{"formula": "amorphous Zr-Ni-Fe (27 at.% Ni and 26 at.% Fe, balance Zr)", "xc": "ML-DFT (r2SCAN)", "remark": "a learned potential made the glass", "density [g/cm³]": 7.36}